Estimated by a model fitted to DFT

Task: estimate the ML-predicted r²SCAN+rVV10 result for hexagonal ScB2(10-11) with a fcc Cu(110) overlayer.
Answer: interface separation energy 3.13 J/m²

Task: estimate the ML-predicted r²SCAN+rVV10 result for Pnnm CrB4(001) on Fm-3m Ar(111) (remark: this method failed a lab check: work of separation).
Answer: interface separation energy 0.26 J/m²

Task: estimate the ML-predicted r²SCAN+rVV10 result for hexagonal Cr2AlC(0001) with an α-Al(110) overlayer.
Answer: interface separation energy 4.33 J/m²

Task: estimate the ML-predicted r²SCAN+rVV10 result for tetragonal Ti5Se4(110) with a cubic LaH2(111) overlayer.
Answer: interface separation energy 1.13 J/m²

Q: What does ML-predicted r²SCAN+rVV10 give for hexagonal MoTe2(0001) with a tetragonal TaTe4(110) overlayer (remark: this method failed a lab check: work of separation)?
A: The interface separation energy is 0.22 J/m².

Q: What does ML-predicted r²SCAN+rVV10 give for cubic MgSe2(110) with an α-W(100) overlayer (remark: this method failed a lab check: work of separation)?
A: The interface separation energy is 3.06 J/m².

Q: What does ML-predicted r²SCAN+rVV10 give for cubic YPd3(100) with a hexagonal TaSi2(0001) overlayer?
A: The interface separation energy is 4.12 J/m².

Task: estimate the ML-predicted r²SCAN+rVV10 result for Fm-3m DyH2(111) on P-62m CaAgAs(10-10) (remark: this method failed a lab check: work of separation).
Answer: interface separation energy 1.47 J/m²

Q: What does ML-predicted r²SCAN+rVV10 give for Fm-3m NaF(100) on Pnma BiF3(100)?
A: The interface separation energy is 0.58 J/m².

Task: estimate the ML-predicted r²SCAN+rVV10 result for TiAl(101) on RuB2(110) (remark: this method has passed no lab check, and failed one on pairs that react).
Answer: work of interfacial separation per unit area 4.3 J/m²

Q: What does ML-predicted r²SCAN+rVV10 give for cubic TaN(100) with an orthorhombic Cu3Ge(001) overlayer?
A: The interface separation energy is 2 J/m².

Task: estimate the ML-predicted r²SCAN+rVV10 result for cubic TiIr3(110) with a hexagonal Ti2InN(0001) overlayer.
Answer: interface separation energy 6.15 J/m²

Task: estimate the ML-predicted r²SCAN+rVV10 result for orthorhombic SrSnO3(010) with a hexagonal Re(10-10) overlayer (remark: this method failed a lab check: work of separation).
Answer: interface separation energy 2.59 J/m²

Task: estimate the ML-predicted r²SCAN+rVV10 result for trigonal Li2CeN2(0001) with a tetragonal Hf2Ge(112) overlayer (remark: this method failed a lab check: work of separation).
Answer: interface separation energy 1.65 J/m²

Task: estimate the ML-predicted r²SCAN+rVV10 result for I4/mcm Mo2B(101) on Fd-3m Bi2Sn2O7(110) (remark: this method failed a lab check: work of separation).
Answer: interface separation energy 2.13 J/m²

Task: estimate the ML-predicted r²SCAN+rVV10 result for cubic K2Pt(110) with a rhombohedral InF3(10-14) overlayer.
Answer: interface separation energy 1.72 J/m²

Q: What does ML-predicted r²SCAN+rVV10 give for cubic Mo3Ga(111) with a cubic LaNi2(100) overlayer?
A: The interface separation energy is 3.67 J/m².

Task: estimate the ML-predicted r²SCAN+rVV10 result for P4/nmm TmOI(001) on F-43m GaP(100).
Answer: interface separation energy 0.36 J/m²

Q: What does ML-predicted r²SCAN+rVV10 give for rhombohedral AlF3(01-12) with a tetragonal K2PtCl4(001) overlayer?
A: The interface separation energy is 0.2 J/m².

Task: estimate the ML-predicted r²SCAN+rVV10 result for ζ-Fe2N-type W2C(010) with a cubic YPd3(111) overlayer.
Answer: interface separation energy 3.9 J/m²

Task: estimate the ML-predicted r²SCAN+rVV10 result for cubic PbTiO3(110) with a cubic ZrN(100) overlayer (remark: this method failed a lab check: work of separation).
Answer: interface separation energy 2.11 J/m²

Task: estimate the ML-predicted r²SCAN+rVV10 result for P-6m2 TaN(10-10) on C2/m As2Te3(100) (remark: this method failed a lab check: work of separation).
Answer: interface separation energy 0.32 J/m²

Q: What does ML-predicted r²SCAN+rVV10 give for rhombohedral MgTiO3(10-14) with a cubic BN(110) overlayer?
A: The interface separation energy is 1.88 J/m².

Q: What does ML-predicted r²SCAN+rVV10 give for rhombohedral ZnSnF6(01-12) with a hexagonal YB2(10-11) overlayer (remark: this method failed a lab check: work of separation)?
A: The interface separation energy is 1.11 J/m².

Task: estimate the ML-predicted r²SCAN+rVV10 result for β-TeO3(11-20) with a tetragonal GeO2(100) overlayer.
Answer: interface separation energy 2.27 J/m²

Q: What does ML-predicted r²SCAN+rVV10 give for body-centered cubic V(100) with a hexagonal Cd(0001) overlayer?
A: The interface separation energy is 2.39 J/m².

Task: estimate the ML-predicted r²SCAN+rVV10 result for scheelite-type CaZnF4(001) with a hexagonal Ti2AlC(0001) overlayer (remark: this method failed a lab check: work of separation).
Answer: interface separation energy 2.58 J/m²

Q: What does ML-predicted r²SCAN+rVV10 give for orthorhombic ZrPtGe(100) with a hexagonal YSi2(10-10) overlayer?
A: The interface separation energy is 3.5 J/m².

Q: What does ML-predicted r²SCAN+rVV10 give for cubic Nb3Ge(110) with an orthorhombic Pd2B(101) overlayer?
A: The interface separation energy is 4.02 J/m².

Task: estimate the ML-predicted r²SCAN+rVV10 result for orthorhombic K2PtS2(011) with a hexagonal Ti2AlC(0001) overlayer (remark: this method failed a lab check: work of separation).
Answer: interface separation energy 2.05 J/m²

Q: What does ML-predicted r²SCAN+rVV10 give for orthorhombic KAuO2(010) with an orthorhombic Zn2SnO4(001) [spinel (100)] overlayer?
A: The interface separation energy is 0.93 J/m².

Task: estimate the ML-predicted r²SCAN+rVV10 result for trigonal CaIr2P2(10-10) with a cubic BAs(100) overlayer.
Answer: interface separation energy 2.13 J/m²